formula	symmetry	system	theory	remark	result
orthorhombic AgBiSCl$_2$	Cmcm	Ni substitutional on Bi (Ni$_{\mathrm{Bi}}$), growth conditions most conducive to defect formation	ML-r²SCAN with HSE06 band edges	further charges may be stable	formation energy with the Fermi level at midgap 1.06 eV
AuPb2 on ZnO(0001)	-	-	ML-r²SCAN with HSE06 band edges	this method failed a lab check	Schottky barrier Φ$_n$ -0.45 eV
In$_{0.1875}$Al$_{0.6875}$Ga$_{0.125}$As$_{0.5}$Sb$_{0.5}$/ZnTe heterojunction grown on Zn$_{0.375}$Cd$_{0.625}$Se(001)	-	-	ML-HSE06+SOC	this method failed a lab check	band offset CBM(ZnTe) − CBM(In$_{0.1875}$Al$_{0.6875}$Ga$_{0.125}$As$_{0.5}$Sb$_{0.5}$) 0.32 eV
orthorhombic Au$_2$GeS$_3$	Cmcm	-	ML-r2SCAN	-	shear elastic modulus 9.4 GPa
Tl3Cu on amorphous HfO2 with 2 O/nm² between them	-	-	ML-r2SCAN	a learned potential made the glass; this method failed a lab check	effective work function 4.50 eV
elemental rhodium (Rh)	-	Sc as a dilute alloying solute	ML-r2SCAN	-	ΔH$_{sol}$ (elemental solute reference) -2.36 eV
tetragonal calcium magnesium zinc sulfide CaMg$_{23}$Zn$_8$S$_{32}$	P-42m	-	ML-r²SCAN+rVV10	-	incompressibility 65 GPa
LaY18Co3SiPd7	P4/mmm	(100) surface	ML-r2SCAN	-	vacuum work function 3.10 eV
a-Si$_{0.21}$As$_{0.08}$Te$_{0.12}$Se$_{0.59}$	-	-	ML-r2SCAN	a learned potential made the glass	DC dielectric constant 7.9
rhombohedral ZrGa$_2$Cu$_9$Ni$_6$Sn$_2$	R-3m	-	ML-r2SCAN	-	ω$_p$ 3.99 eV
rhombohedral BiCr$_3$(BO$_3$)$_4$	R32	(11-20) surface	ML-r²SCAN+U	-	γ$_{surf}$ 1.26 J/m^2
Ta(110) on a Sr-ended SrSnO$_3$(010) substrate	-	-	ML-r²SCAN+rVV10	this method failed a lab check	interfacial work of separation 1.47 J/m^2
a-Zn$_{0.54}$Hf$_{0.46}$O$_{1.46}$	-	-	ML-r²SCAN+rVV10	a learned potential made the glass	elastic modulus (E) 116 GPa
monoclinic Gd$_4$Ta$_6$Mo$_6$GaGeC$_9$	Cm	(001) surface	ML-RPBE	-	hydrogen adsorption energy calculated with the RPBE functional -0.64 eV
amorphous Mg51Ta49 oxide	-	-	an ML model of a learned potential	-	density 5.85 g/cc
Ra2SnS4	I4/mmm	-	ML-r2SCAN	-	CBM effective mass 0.267 mₑ
orthorhombic DyCa(SO$_4$)(OH)$_3$	Pnma	T = 300 K	ML-r²SCAN+U	-	lattice thermal conductivity without isotope scattering 1.78 W/m-K
Al2In8Sn3As2O24	P21	-	ML-r2SCAN	-	shear elastic modulus 71 GPa
monoclinic In$_6$AsP$_5$	C2	-	ML-r2SCAN	-	electronic part of the relative permittivity at the r²SCAN level 10.1
KInW2O8	C2/c	(110) surface	ML-r2SCAN	-	E$_{vac}$ − E$_{VBM}$ 7.24 eV
In0.125Ga0.875As0.8125Sb0.1875/In0.375Al0.625As on InP(001)	-	-	ML-HSE06+SOC	this method failed a lab check	band offset CBM(In$_{0.375}$Al$_{0.625}$As) − CBM(In$_{0.125}$Ga$_{0.875}$As$_{0.8125}$Sb$_{0.1875}$) 0.51 eV
Pd	Fm-3m	dilute Bi solute	ML-r2SCAN	-	ΔH$_{sol}$ (elemental solute reference) -0.96 eV
Co(0001) contact to MoSi$_2$N$_4$ monolayer	-	-	ML-r²SCAN+rVV10	-	unrelaxed separation energy per unit area 0.46 J/m^2
orthorhombic Au-Sn-Ba compound Au$_3$SnBa$_2$	Cmcm	-	ML-r²SCAN+rVV10	-	formation energy per atom -0.77 eV atom⁻¹